Surrogate-model predictions

Q: What does estimated HSE06 give for the complex formed by Ag substituting for Hf and Mg substituting for Hf in monoclinic HfO2 (space group P21/c) (remark: shallow levels aren't counted)?
A: The E(1+/0) - E_VBM is 0.48 eV.